Properties predicted by machine learning for known or invented materials.

| compound | symmetry | theory | estimated band gap [eV] |
|---|---|---|---|
| NaY6Mn9O21 | P21 | ML-r2SCAN+U | 0.50 |